Approximate values: calculated results with some random noise added.

With exchange and correlation described by approximate r2SCAN (VASP, relaxed, force limit: 0.01), the shift of the electron barrier for substitutional S on Si site 15, coordinated by 6 Ti and 2 Si, on the film side of the interface between Si and amorphous Ti0.50Si0.50 (wide sample 8) is -0.04 eV.
Density functional theory with approximate DFT (r2SCAN) puts the lowest energy found relative to the nearest pair (charge 0, 4.0 Å apart) for F on O's site next to Mg on Sc's site in cubic Sc2O3 (Ia-3) at about 0.27 eV.
The approximate HSE06 with spin–orbit coupling functional places the segregation energy from the bulk for Ga substituting for Si in plane 3 (site 1, 4 Si neighbors) at the a-Ti0.50Si0.50/Si interface, sample 2 at -1.37 eV.
For a pair made of a Ge atom occupying a Si lattice site and a Si vacancy defect (Ge_Si–Vac_Si) in β-trisilicon tetranitride (P6_3/m) (remark: Ge_Si–v_Si can rearrange into a lower defect), we find the approximate PBE0 metastable transition level above valence band (-2/-3) to be about 3.21 eV.
The value we adopt for the approximate DFT (r2SCAN) lowest energy found relative to the nearest pair (charge -1, 4.54 Å apart) of a pair made of an As atom occupying a N lattice site and a Cd atom occupying a Ga lattice site (As_N–Cd_Ga) in GaN (gallium mononitride) (remark: As_N–Cd_Ga can rearrange into a lower defect) is about 0.07 eV.
The predicted segregation energy from the bulk for substitutional C on Si site 1 (2 Ge and 2 Si neighbors) in layer 4 of the a-Ti0.62(Si,Ge)0.38/Si0.5Ge0.5 interface (sample 3), using approximate HSE06 with spin–orbit coupling, is -0.09 eV.
For a pair made of a Mg atom occupying a Zn lattice site and a Zn vacancy defect (Mg_Zn–Vac_Zn) in monoclinic InGaZnO4 (indium gallium zinc oxide) (P2/m, alloy with ordered site occupancy), the metastable transition level below conduction band (-1/-2) expected from approximate hybrid DFT (HSE06) is about 1.5 eV.
Checked the approximate hybrid DFT (HSE06) binding energy (positive if they attract) (between neutral defects) for a pair made of N on the B site and N on the B site (N_B–N_B) in h-boron nitride and got about 0.15 eV.
When a substitutional Si impurity (Al or Ga site) at the Al0.25Ga0.75As/GaAs(001) interface (impurity sheet density 1.56×10¹⁴ cm⁻²) is treated with approximate DFT (r2SCAN), the segregation energy (from the interior of Al0.25Ga0.75As) is -0.04 eV.
The approximate r2SCAN+rVV10 with HSE06 band edges data give the electron barrier from the lower sheet into the upper for a BiOCl/WTeS heterobilayer as about -0.25 eV.
For Vac_N-mediated C_N diffusion in AlN (aluminium nitride) (+2 charge state), the migration barrier (within the (0 0 1) plane) at the approximate DFT (r2SCAN) level of theory is 3.8 eV.
Estimated free energy of segregation to grain boundaries for N in Al at 700 K (approximate DFT (r2SCAN)): -0.12 eV.
The value we adopt for the approximate DFT (r2SCAN) top of the highest hop in which the guest moves of Vac_Ir-mediated Pd_Ir diffusion in Ir (iridium) is 2.23 eV.
What does approximate hybrid DFT (HSE06) give for the binding energy (positive if they attract) (F_i(0) + F_i(+1) → F_i–F_i(+1)) of interstitial F next to interstitial F in CaF2 (Fm-3m) (remark: the host may rearrange around F_i(+1))? 0.34 eV.
